However they are worded, all statements below give machine-learned estimates of the named method's results, not calculations or measurements. Some random noise has been added.

The short answer is that the surrogate hybrid DFT (HSE06) binding energy (positive if they attract) (between neutral defects) for the Cu$_\text{Zn}$–Ru$_\text{i}$ pair in wurtzite ZnO is 3.7 eV.
Here the segregation energy (final minus initial energy as the dopant leaves the semiconductor interior for the best interface site) for interstitial chlorine sitting between the Yb3Si5 film and the germanium (001) surface (remark: an idealized interface) is given by surrogate DFT (r2SCAN) as -3.8 eV.
The interface segregation energy obtained with surrogate DFT (r2SCAN) for interstitial palladium at the interface between molybdenum mononitride and silicon (001) (remark: an idealized interface) is about -1.54 eV.
Property: segregation energy per dopant atom; system: an extra nickel atom between lattice sites in the interfacial region of pentatungsten trisilicide/silicon (111) (remark: an idealized interface); surrogate DFT (r2SCAN) value: -1.5 eV.
We consider a single carbon atom replacing Ge at an interface site in the tungsten disilicide/germanium (001) stack (remark: an idealized interface), for which the surrogate DFT (r2SCAN) interface segregation energy is -1.22 eV.
Question: For the gold (111)-on-baddeleyite-type zirconia (001) interface carrying chlorine at 5.6 atoms per nm² (remark: this method failed a lab check: a work of adhesion's change between two substrates), what is the relaxed work of separation in surrogate r²SCAN+rVV10? Answer: 0.4 J/m2.
The work of separation (relaxed separated slabs minus the joined interface, per unit area, with the impurity on its preferred side) obtained with surrogate r²SCAN+rVV10 for the copper (111)/sodium tantalate (010) stack with chromium at 0.13 monolayer coverage between the layers (remark: this method failed a lab check: a work of adhesion's change between two substrates) is about 1.4 J/m2.
